Approximate values from a learned model

ML-r²SCAN+rVV10 run on amorphous 43.6ZrO2-15.4Nb2O5-28.2HfO2-12.8Al2O3 (mol%) (remark: a learned potential made the glass) finished: formation energy = -3.4 eV/atom
ML-r²SCAN+rVV10 with HSE06 band edges run on Ni(001)–Si2N2O(010) interface finished: electron barrier = 4.2 eV
ML-r²SCAN+U run on MoPbP2O8 in C2/c, (11-1) slab, from the bulk band edges finished: ionization potential = 7.1 eV
ML-DD-RSH-CAM run on KSmIn4S8 in Fddd, Sc on Sm's site (remark: further charges may be stable; 4f levels left out) finished: transition level above valence band (+1/0) = 0.4 eV
ML-DFT-r2SCAN run on InAcO2Se in P21/m finished: mean electron effective mass = 0.3 electron masses
an ML model of a dielectric-dependent hybrid+SOC run on interface of K0.5Na0.5NbO3 with BaTiO3 on CaGeO3(001) (remark: this method failed a lab check) finished: electron barrier from the first layer into the second = 0.5 eV
ML-HSE06+SOC run on In0.0625Ga0.9375Sb/In0.5Ga0.5As0.875Sb0.125 on GaSb(001) (remark: this method failed a lab check) finished: electron barrier from the first layer into the second = -0.7 eV
ML-r²SCAN+rVV10 run on Fm-3m Xe(100) on R-3m NaInSe2(10-14) (remark: this method failed a lab check) finished: work of separation = 0.1 J/m²
ML-r²SCAN+rVV10 run on C10H11Cl2N3Pd in P-1, (100) surface finished: surface energy = 0.1 J/m²
ML-r²SCAN+rVV10 run on Gd3NbO7(111)/ZnTe(110) (remark: this method failed a lab check) finished: work of separation = 0.8 J/m²
ML-DFT-r2SCAN run on BiBa7 in P4/mbm finished: resistivity at 300 K = 96 μΩ cm
ML-DFT-r2SCAN run on ScK3Si2O7 in P63/mmc, at 300 K finished: isotopically pure lattice thermal conductivity = 2.4 W/(m K)
ML-r²SCAN+rVV10 run on SrPd5(0001)/SrTiO3(100) (remark: this method failed a lab check) finished: work of separation = 1.7 J/m²
ML-DFT-r2SCAN run on Zr8Zn2K2O19 in C2, (20-1) slab, from the bulk band edges finished: ionization potential = 6.1 eV
ML-DFT-r2SCAN run on MnHf2C3 in R-3m finished: shear modulus = 177 GPa
ML-r²SCAN+rVV10 run on RbI(100)/PaN(110) (remark: this method failed a lab check) finished: work of separation = 0.5 J/m²
ML-r²SCAN+U run on Rb2Fe2O(PO4)2 in P-1 finished: hole mass = 16 m_e
ML-r²SCAN with hybrid band edges run on Pr0.7Ga0.3O1.5 gate dielectric on Si (remark: a learned potential made the glass; this method failed a lab check; 4f levels left out) finished: electron barrier = 1.5 eV
ML-r²SCAN with HSE06's shift run on amorphous Sb35Te18Se47 (remark: a learned potential made the glass; this method failed a lab check) finished: predicted Tauc gap = 1.1 eV
ML-r²SCAN+rVV10 run on WN(10-10)/BiCuS2(001) (remark: this method failed a lab check) finished: work of separation = 0.6 J/m²
ML-DFT-HSE06 run on BaZn2As2O8 in P21/c, N on the As site (N_As) (remark: further charges may be stable) finished: transition level above valence band (+1/0) = 2.1 eV
ML-r²SCAN+rVV10 run on Pd(111) on NiSi(210) (MnP structure) (remark: this method failed a lab check) finished: work of separation = 4.0 J/m²
ML-r²SCAN+rVV10 with HSE06 band edges run on GaAgP2Se6 in P-31c, I on the Se site (I_Se), in the growth that favours it most (remark: further charges may be stable) finished: formation energy with Fermi level in mid gap = 1.7 eV
ML-r²SCAN+rVV10, without spin-orbit coupling, over all directions run on OsYO4 in P2/c finished: mean electron effective mass = 3 electron masses
ML-DFT-r2SCAN run on Th6CeGeO16 in F-43m finished: electronic permittivity by r2SCAN = 4.9
ML-r²SCAN+rVV10 run on 1L-BiOI/In(001) interface finished: unrelaxed work of separation = 0.3 J/m²
ML-DFT-r2SCAN run on CoLa4Si in P-1 finished: formation energy = -0.3 eV per atom
ML-r²SCAN+rVV10 run on Ag2In4SbTe4P in P21 finished: shear modulus = 16 GPa
ML-r²SCAN+U+rVV10 run on Ba7Cr8AgF48 in C2/m finished: shear modulus = 20 GPa
ML-HSE06 with spin-orbit coupling where it matters, averaged at 300 K, over all directions run on Mg4Sr4SbP3H4 in Pa-3 finished: mean hole mass in HSE06 = 0.9 mₑ
ML-DFT-r2SCAN run on Pt9TaIn2 in P4/mmm finished: predicted band gap = 0.0 eV
ML-r²SCAN+rVV10 run on amorphous 52.4HfO2-19La2O3-28.6CaO (mol%) (remark: a learned potential made the glass) finished: density = 6.9 g/cm³